Machine-learning estimates for possibly hypothetical materials:

At the ML-r²SCAN level, Ti4CaN5 (space group I4/m) shows a direction-averaged coefficient of linear thermal expansion (CLTE) at room temperature of 9.1 ×10⁻⁶ K⁻¹. At the ML-r2SCAN+U level, WCoCa2O6 (space group Fm-3m) shows a direction-averaged coefficient of linear thermal expansion (CLTE) at room temperature of 11.4 ×10⁻⁶ K⁻¹. According to ML-r²SCAN, RhIn3S6 (space group Fdd2) has a direction-averaged coefficient of linear thermal expansion (CLTE) at room temperature of 9.1 ×10⁻⁶ K⁻¹. According to ML-r²SCAN, Nb3C2 (space group P4/mbm) has a direction-averaged coefficient of linear thermal expansion (CLTE) at room temperature of 5.2 ×10⁻⁶ K⁻¹. According to ML-r²SCAN, In7AuSn16 (space group Fm-3m) has a direction-averaged coefficient of linear thermal expansion (CLTE) at room temperature of 18.4 ×10⁻⁶ K⁻¹. According to ML-r²SCAN, Zn3CdS4 (space group P-43m) has a direction-averaged coefficient of linear thermal expansion (CLTE) at room temperature of 6.8 ×10⁻⁶ K⁻¹. At the ML-r²SCAN level, Ni9Al27Nb4Ca6 (space group P4/nmm) shows a direction-averaged coefficient of linear thermal expansion (CLTE) at room temperature of 10.7 ×10⁻⁶ K⁻¹. According to ML-r2SCAN, quasi-harmonic to first order, TiCaBaO4 (space group R3) has a mean linear thermal expansion coefficient at room temperature from r2SCAN of 9.7 ×10⁻⁶ K⁻¹.